Estimates, from a fitted model

For each compound: ML-estimated C11 [GPa]; ML-estimated total thermal conductivity [W/(m K)]; ML-estimated bulk modulus B [GPa]; ML-estimated shear modulus [GPa]; ML-estimated volume per atom V₀ [Å³ per atom]
O₃Ge = 90 7.1 35.3 25.7 14.02
PrAlS₃ = 120 1.40 83 39.6 20.7
MnGe₂F₆ = 41.8 1.41 25.4 13.7 15.79
gallium orthovanadate (GaVO₄) (space group I4₁/amd) = 252 4.33 144 56 11.41
Al₀.₈Co₆.₃₂P₀.₀₂₆₄Ge₀.₈₅₃₆ = 249 21.7 179 67 11.55
Pt₃Si₄ = 248 31.1 184 62 15.59
Si₃Ru₅ = 393 8.8 254 104 13.05
Ca3Nb9Ga8 = 190 11.2 118 62 18.94